Estimated by a model fitted to DFT

Crystal & Theory & Remark & Work of separation [J/m²] \\
\hline
Al(111)–C49-structured ZrSi$_2$(001) interface & estimated r²SCAN+rVV10 & this method has passed no lab check, and failed one on pairs that react & 2.1 \\
Sr(0001) on top of cubic ZrO$_2$(111) & estimated r²SCAN+rVV10 & this method failed a lab check: work of separation & 0.9 \\
TiGe$_2$(001) on top of Hf$_2$S(0001) & estimated r²SCAN+rVV10 & - & 3.8 \\
Ge$_3$N$_4$(10-10) on top of LaRhO$_3$(001) & estimated r²SCAN+rVV10 & - & 2.2 \\
Fm-3m Rb2O(100) on R-3m NaHF2(01-12) & estimated r²SCAN+rVV10 & - & 0.2 \\
Rb$_2$S$_3$(110) on top of Sb$_2$Te$_3$(0001) & estimated r²SCAN+rVV10 & - & 0.2 \\
Cr$_3$Si(100) on top of Pa(101) & estimated r²SCAN+rVV10 & - & 4.4 \\
Nb$_4$O$_5$(201) on top of KDyS$_2$(0001) & estimated r²SCAN+rVV10 & this method failed a lab check: work of separation & 0.4 \\
Co$_2$FeAl(111) on top of LiZnN(110) & estimated r²SCAN+rVV10 & this method failed a lab check: work of separation & 3 \\
Pnma MoGe2(001) on P-6m2 NbN(10-10) & estimated r²SCAN+rVV10 & - & 2.5 \\
Fm-3m Cu(100) on P21/m Pt6Si5(001) & estimated r²SCAN+rVV10 & - & 3.2 \\
P4/nmm LaOCl(001) on R3m ZrCl2(0001) & estimated r²SCAN+rVV10 & - & 0.2 \\